Formula & Space group & System & Method & Result \\
\hline
Au$_{2}$HgIn & R3m & - & ML-r²SCAN+rVV10 & Fermi-level density of states g(E$_{F}$) in the presence of SOC 0.294 per eV per atom \\
C$_{10}$H$_{19}$N$_{2}$O$_{4}$P & P2$_{1}$ & (10$\bar{1}$) facet & ML-r2SCAN & occupied surface-state energy relative to the VBM 0.219 eV \\
As$_{3}$TiV$_{2}$ & Pmc2$_{1}$ & - & ML-r2SCAN & ρ$_{0λ}$ along the best axis 64.8 ×10⁻¹⁶ Ω m² \\
Ag$_{3}$Ca$_{2}$Ga$_{5}$ & P$\bar{4}$m2 & - & ML-r2SCAN & spectral reflectance R(λ) at 633 nm 64.2 % \\